# Predictions of a model fitted to DFT for known or invented materials (not simulated directly)

Calculations on the Sb₃Sc–a-Al₂O₃ interface with ML-r2SCAN (remark: a learned potential made the glass; this method failed a lab check) yield an effective work function of 4.0 eV. With ML-r2SCAN, we obtain for InTa on amorphous HfO2 (remark: a learned potential made the glass; this method failed a lab check) an effective work function of 4.0 eV. Calculations on the largely disordered TaHf–a-Al₂O₃ interface, with 7 interfacial O atoms per nm² with ML-r2SCAN (remark: a learned potential made the glass; this method failed a lab check) yield an effective work function of 3.5 eV. With ML-r2SCAN, we obtain for the Ga₃Sc–a-HfO₂ interface, with 4.5 interfacial O atoms per nm² (remark: a learned potential made the glass; this method failed a lab check) an effective work function of 3.9 eV. With ML-r2SCAN, we obtain for the Lu₃Ni–a-ZrO₂ interface, with 4.5 interfacial O atoms per nm² (remark: a learned potential made the glass; this method failed a lab check) an effective work function of 3.5 eV. Calculations on the crystalline Pt₃Mo–a-Al₂O₃ interface with ML-r2SCAN (remark: a learned potential made the glass; this method failed a lab check) yield an effective work function of 5.2 eV. Calculations on the Lu–a-HfSiO₄ interface with ML-r2SCAN (remark: a learned potential made the glass; this method failed a lab check) yield an effective work function of 3.7 eV. Calculations on the Sr₃Nb–a-HfO₂ interface, with 7 interfacial O atoms per nm² with ML-r2SCAN (remark: a learned potential made the glass; this method failed a lab check) yield an effective work function of 3.3 eV.